Approximate values from a learned model for real and hypothetical materials (not simulated directly).

According to ML-DFT-r2SCAN, a FeBe/amorphous HfO2 stack (remark: a learned potential made the glass) has a W_sep (unrelaxed) of 3.0 J/m2.

At the ML-DFT-r2SCAN level, a largely disordered La/amorphous ZrO2 stack (remark: a learned potential made the glass) shows a W_sep (unrelaxed) of 4.2 J/m2.

At the ML-DFT-r2SCAN level, a crystalline Rh3Pt/amorphous Al2O3 stack, with 4.5 interfacial O atoms per nm² (remark: a learned potential made the glass) shows a W_sep (unrelaxed) of 1.5 J/m2.

At the ML-DFT-r2SCAN level, AgW on amorphous Al2O3 (remark: a learned potential made the glass) shows a W_sep (unrelaxed) of 0.7 J/m2.

According to ML-DFT-r2SCAN, largely disordered HfY on amorphous HfSiO4 (remark: a learned potential made the glass) has a W_sep (unrelaxed) of 3.7 J/m2.

According to ML-DFT-r2SCAN, crystalline Mo3Ta on amorphous Al2O3 (remark: a learned potential made the glass) has a W_sep (unrelaxed) of 2.4 J/m2.

According to ML-DFT-r2SCAN, an Al/amorphous ZrO2 stack (remark: a learned potential made the glass) has a W_sep (unrelaxed) of 2.1 J/m2.

At the ML-DFT-r2SCAN level, a largely disordered AgAl/amorphous HfO2 stack (remark: a learned potential made the glass) shows a W_sep (unrelaxed) of 2.0 J/m2.